# Properties predicted by machine learning for possibly hypothetical materials

| crystal | space group | functional | remark | result |
|---|---|---|---|---|
| monoclinic dicalcium aluminate | P21/m | ML-HSEsol | - | estimated band gap 5.38 eV |
| WO3 in bilayer form | - | ML-r2SCAN+rVV10 | this method failed a lab check | interfacial work of separation 0.423 J/m^2 |